Estimates, from a fitted model

# ML-estimated Debye temperature [kelvin]; ML-estimated bulk modulus [gigapascals]; ML-estimated formation enthalpy [eV/atom]
Bi2Hf 189, 79, -0.33
Mo3AlNCl 338, 156, -0.55
Ba2B3Pt4 244, 114, -0.58
Mg2NiTe2 232, 43.6, -0.69
Cs2Ba2Ta3Bi2P 133, 30.8, -0.50
YClS 252, 31.3, -2.5
Sr0.16Ca0.84PPd3 238, 116, -0.9
Ce0.3La0.7As1.58Se0.39 256, 72, -1.4
Pd0.0222Cu1.0878Mn0.9As0.99 257, 79, -0.20
Ta17Te15 186, 53, -0.35
Te2Pd0.89Au0.11 207, 62, -0.28
Y6Pd1.4Al5.6 338, 76, -0.65
Au0.4Pd0.6Te2 187, 57, -0.21
LaMg2Ir3 258, 136, -0.50
SbSe 191, 39.8, -0.23
Au0.9Ag0.1Se 141, 38.9, -0.05